# Machine-learning estimates for known or invented materials

Task: estimate the ML-r²SCAN result for Y3AuAl3Ga2 (P-62m).
Answer: ε2 at 5 eV excluding the intraband (Drude) term 7.3

Q: What does ML-r²SCAN give for Si5Ga2Ge4 (C2/m)?
A: The ε2 at 5 eV excluding the intraband (Drude) term is 13.

Q: What does ML-r²SCAN give for TaCr2Si6 (C222)?
A: The ε2 at 5 eV excluding the intraband (Drude) term is 22.

Task: estimate the ML-r²SCAN result for Y3Au2Sn9 (Immm).
Answer: ε2 at 5 eV excluding the intraband (Drude) term 5.8

Q: What does ML-r²SCAN give for Ta2NiRu5B2 (P4/mbm)?
A: The ε2 at 5 eV excluding the intraband (Drude) term is 13.

Q: What does ML-r²SCAN give for Ti2Mg (P6_3/mmc)?
A: The ε2 at 5 eV excluding the intraband (Drude) term is 5.2.

Q: What does ML-r²SCAN give for Ti2Ir2Ag (P4/mbm)?
A: The ε2 at 5 eV excluding the intraband (Drude) term is 12.

Task: estimate the ML-r²SCAN result for SrMg6InAg3Rh3 (Pmm2).
Answer: ε2 at 5 eV excluding the intraband (Drude) term 3.7

Task: estimate the ML-r²SCAN result for ScNb3Al2 (Pnma).
Answer: ε2 at 5 eV excluding the intraband (Drude) term 8.3

Task: estimate the ML-r²SCAN result for NiIr2Ge6 (Pmmm).
Answer: ε2 at 5 eV excluding the intraband (Drude) term 12

Task: estimate the ML-r²SCAN result for Li2Zr3N4 (R-3m).
Answer: ε2 at 5 eV excluding the intraband (Drude) term 5.1

Task: estimate the ML-r²SCAN result for AgRh2S4 (Fd-3m).
Answer: ε2 at 5 eV excluding the intraband (Drude) term 5.7